AlAs/In0.0625Al0.9375As0.625P0.375 on GaSb(110); ML-HSE06 + SOC (remark: this method failed a lab check); conduction band step from AlAs to In0.0625Al0.9375As0.625P0.375 -0.13 eV